# A fitted model's guesses for real and hypothetical materials (not simulated directly)

According to ML-r2SCAN meta-GGA, rhombohedral TeCuAl₂ (R3̄m, No. 166) has a Debye temperature of 289 K.
According to ML-r2SCAN meta-GGA, hexagonal IrRh₇ (P6̄m2, No. 187) has a Debye temperature of 446 K.
According to ML-r2SCAN meta-GGA, rhombohedral Nb₅In₂C₃ (R3̄m, No. 166) has a Debye temperature of 511 K.
According to ML-r2SCAN meta-GGA, tetragonal Ta₉Zn₄Mo₃ (P4/mmm, No. 123) has a Debye temperature of 299 K.